Machine-learning estimates, not calculations

ML-HSE06 predicts that a Li–O defect pair (Li_{Hf}–O_{i}) in monoclinic hafnium(IV) oxide in P21/c, monoclinic (remark: shallow levels aren't counted) has a (0/-) acceptor level above the valence band of 1.32 eV.